Estimates, from a fitted model

Columns: ML-estimated total thermal conductivity [W/(cm K)]; ML-estimated Debye temperature [K]
AgBiTeO | 0.0061, 176
BaAg2P2S7 [C2/c] | 0.0054, 214
TlSb3Cl16 | 0.0069, 135
ScBi3 intermetallic | 0.161, 128
hafnium telluride (Hf8Te3) | 0.0462, 205
tantalum tin sulfide (Ta2SnS6) | 0.0228, 232
GaGeSe3 | 0.0188, 205
Co0.1Cr0.9OF | 0.0469, 536
SiPt3 | 0.054, 253
ErSbTe | 0.112, 230
sodium lithium cadmium antimonide (Na6LiCdSb3) | 0.0107, 230
Ba2Sr3Au4 intermetallic | 0.069, 140
copper cobalt tin sulfide (CuCo0.46Sn1.54S4) | 0.0100, 287
InGaSbAs | 0.058, 251
KNdGe2O6 | 0.0239, 413
potassium holmium tungsten oxide (KHoW2O8) | 0.0289, 316
nickel germanide (Ni2Ge3) | 0.338, 354
Zn3In2O6 | 0.141, 404
HfGe2Se6 | 0.0154, 190
aluminum indium nitride (Al0.05In0.95N) | 0.380, 396
Ga15Ag5Sb2S28 | 0.0093, 259
Tb2Gd2Yb2Ge6O21 [#12] | 0.0340, 410
GaSiTe3 | 0.0106, 184
NaDy(WO4)2 | 0.0269, 327
barium yttrium gallium sulfide (Ba3YGaS6) | 0.0082, 256
MnH8C2S2O4F2 | 0.0152, 287
NaSbTe1.94Se0.06 | 0.0057, 169
Ag3VS3.9Te0.1 | 0.0064, 177
copper bismuth sulfide (Cu3BiS4) | 0.0179, 236
lithium zirconium oxide (LiZrO2) | 0.321, 569
tantalum platinum sulfide (Ta2PtS6) | 0.149, 236
LuGeTe3 | 0.0131, 164